Estimated by a model fitted to DFT

ML-r²SCAN+rVV10 run on V3S(101)/BeO(10-10) junction (remark: this method failed a lab check: work of separation) finished: work of separation per unit area = 1 J/m2
ML-r²SCAN+rVV10 run on Mo(111)/Yb(100) junction finished: work of separation per unit area = 2.7 J/m2
ML-r²SCAN+rVV10 run on ScB2(11-20)/TiSi2(010) [Cmcm] junction finished: work of separation per unit area = 3.5 J/m2
ML-r²SCAN+rVV10 run on MoP2(111)/hexagonal NbN(10-11) junction finished: work of separation per unit area = 3.6 J/m2